These calculated values have been blurred a little, so none is exact.

In the approximate r2SCAN description of B_Ge or B_Si at the Ge/Si(110) interface (1.59×10¹⁴ per cm²), the E_seg (from bulk Ge) is about 0.08 eV.
Going by approximate HSE06, the (-1/-2) CTL below the CBM for the (Mg(Si)–Mg(Si)) defect complex in beta-trisilicon tetranitride (remark: the host may rearrange around Mg_Si–Mg_Si(-1)) should be about 3.87 eV.
Modelling S-vacancy-assisted migration of S-site Cl in zinc(II) sulfide (ZnS) (F4̄3m, zinc-blende, singly positive) with approximate r2SCAN, one finds that the 3D migration energy barrier Em is about 2.8 eV.
Approximate r2SCAN with HSE06 band edges predicts the p-SBH for the GaSb(110)/HfRh₃ interface (remark: this method failed its lab check) to be about 0.02 eV.
